Task: estimate the ML-DFT (r2SCAN) result for SiTe3 in P2_1/c.
Answer: formation energy 0.0 eV/atom